ML estimates (not first-principles results)

1. Ca(NH2)F (I4mm): ML-r²SCAN clamped-ion dielectric permittivity ε(∞) 2.52
2. BaGd6O12Si (P-42_1m, tetragonal), silicon–barium anti-site defect pair, charge: 0: ML-r²SCAN energy cost of swapping two nearby atoms 5.89 eV